| formula | symmetry | method | remark | result |
|---|---|---|---|---|
| rock-salt LiF(100) on top of orthorhombic AlInN2(100) [wurtzite (11-20)] | - | ML-r2SCAN+rVV10 with HSE06 band edges | - | valence band offset of LiF with respect to AlInN2 -4.98 eV |
| Ni6Sn9Mo2Pb3O32 | P1 | ML-r2SCAN+U | without LO-TO splitting | maximum zone-center phonon frequency (no LO-TO splitting) 777 cm^-1 |
| P63/mmc Hf(0001) on I-42d SiO2(100) | - | ML-r2SCAN+rVV10 with HSE06 band edges | this method failed a lab check | Schottky barrier Φ_n 2.55 eV |
| Ba3TaTi35Si6Rh6 | No. 6 | ML-r²SCAN | - | average linear thermal expansivity at T = 300 K 8.8 ppm/°C |